AlIn2GaRh2 [P-42m] | ML-r2SCAN+rVV10 | formation energy from the elements -0.5 eV per atom
Pr4B [P-31m] | ML-r2SCAN | formation energy from the elements 0.0 eV per atom
LiPNbO5 [I-43m] | ML-r2SCAN+rVV10 | formation energy from the elements -2.6 eV per atom
Nb6TlCd4O5 [Pmc21] | ML-r2SCAN | formation energy from the elements -1.4 eV per atom